Task: estimate the ML-r2SCAN+rVV10 result for NaNpOSe2 [P21/c].
Answer: electron effective mass 6.5 m_e

Task: estimate the ML-r2SCAN with HSE06 band edges result for a silver interstitial in AgScSe2 [Fd-3m] (remark: further charges may be stable).
Answer: acceptor level (0/-) above E_v 1.63 eV

Task: estimate the ML-r²SCAN result for the Li2ZnSnS4(001) surface [I-42m].
Answer: ionisation energy 5.22 eV

Task: estimate the ML-r2SCAN+rVV10 result for Ta0.53Hf0.47Ox glass (remark: a learned potential made the glass).
Answer: density 8.46 g/cm^3

Task: estimate the ML-r²SCAN result for Pd3AgAu [C2/m].
Answer: shear modulus 43.4 GPa

Task: estimate the ML-r²SCAN result for Hf2O(MoO4)3 [R-3c].
Answer: ion-clamped dielectric constant 3.55

Task: estimate the ML-r2SCAN+rVV10 result for the BaTiS3(011) surface [P21/c] (from the bulk band edges).
Answer: ionisation energy 5.22 eV

Q: What does ML-r²SCAN give for Ti10Sn3Ge2C6N9 [P1]?
A: The formation energy from the elements is -1.04 eV per atom.

Q: What does ML-r²SCAN give for Hf in Au at 900 K?
A: The free energy of grain boundary segregation is -0.15 eV.

Task: estimate the ML-r2SCAN+rVV10 result for Ba2Sr3Sb3 [P63/mcm] (remark: without LO-TO splitting).
Answer: highest phonon wavenumber at q = 0 (without LO–TO splitting) 148 1/cm

Q: What does ML-r2SCAN with HSE06 band edges give for MnCoSi on AlGaN2(0001) (remark: this method failed a lab check)?
A: The Φ_Bn is 1.72 eV.

Task: estimate the ML-r²SCAN result for a neutral missing lead atom in Pd5Pb3 [Pmma] (lead chemical potential at its upper limit).
Answer: formation enthalpy 1.36 eV

Task: estimate the ML-r²SCAN result for the AgBiTeF4(10-1) surface [P1].
Answer: ionisation energy 5.70 eV

Q: What does ML-r²SCAN give for a neutral missing selenium atom in ZrSe [Fm-3m] (selenium chemical potential at its upper limit)?
A: The formation enthalpy is 2.69 eV.

Task: estimate the ML-r2SCAN+rVV10 with HSE06 band edges result for the TbMg(110)/RbGeI3(100) contact, coincidence cell 3 (remark: this method failed a lab check; 4f levels left out).
Answer: Φ_Bn 0.43 eV

Task: estimate the ML-r²SCAN result for the Yb/InGaAs2(110) interface.
Answer: specific interfacial energy -2.95 J m-2

Task: estimate the ML-r2SCAN+U, with HSE06's ε∞ result for PbTa2O6 [P42/mnm].
Answer: ε(0) 61.5

Task: estimate the ML-r²SCAN result for largely disordered BaTa on Al2O3 (remark: a learned potential made the glass; this method failed a lab check).
Answer: effective workfunction Φ_eff 3.08 eV

Q: What does ML-r²SCAN give for Nb3Ga2Bi4Pd9 [P4/mmm]?
A: The plasma energy ħω_p is 3.97 eV.

Q: What does ML-r²SCAN give for the Lu3HfTi4(0001) surface [R-3m]?
A: The vacuum work function is 3.27 eV.

Task: estimate the ML-HSE result for the MgPtO3(010) surface [Cmcm] (from the bulk band edges).
Answer: ionisation energy 6.01 eV

Q: What does ML-r²SCAN give for InMo3Se3 [P63/m]?
A: The K_0 is 38.6 GPa.

Task: estimate the ML-r2SCAN+rVV10 result for an isolated Cr solute atom in C [P63/mmc].
Answer: solution energy relative to the elemental solute 5.00 eV

Task: estimate the ML-r²SCAN result for Ba2Ta15S8O24 [P4/nmm].
Answer: plasma energy ħω_p 1.37 eV

Task: estimate the ML-r2SCAN and r2SCAN+rVV10 result for Bi2MgTe4 [R-3m].
Answer: ε(0) 47.7

Task: estimate the ML-r2SCAN+U result for the MgMnTi2O6(4-3-11) surface [R-3] (from the bulk band edges).
Answer: ionisation energy 6.12 eV

Task: estimate the ML-HSE result for Sr5Ni6C4 [C2/m].
Answer: predicted energy band gap 0.00 eV

Q: What does ML-r2SCAN+rVV10 give for monolayer Sb2Te3 on an As(01-12) electrode?
A: The unrelaxed work of adhesion is 0.35 J m-2.

Task: estimate the ML-r²SCAN result for Co15B16Sb [Cm].
Answer: predicted energy band gap 0.00 eV

Q: What does ML-HSE give for substitutional chlorine on the oxygen site in BaGa4O7 [Pmn21] (remark: further charges may be stable)?
A: The donor level (+/0) above E_v is 4.38 eV.

Task: estimate the ML-HSE result for BaYO(BO3) [Pmma].
Answer: predicted energy band gap 5.41 eV

Q: What does ML-r2SCAN+U give for Ni3Ge2O5(OH)4 [P31m]?
A: The K_0 is 70 GPa.